# Approximate values from a learned model for possibly hypothetical materials (not simulated directly)

[ML-r²SCAN] Al₂Ta₄HfCa₃O₁₈ (Pmma): r2SCAN-BTE orientationally averaged lattice thermal conductivity at room temperature in the isotopically pure limit = 4.6 W/mK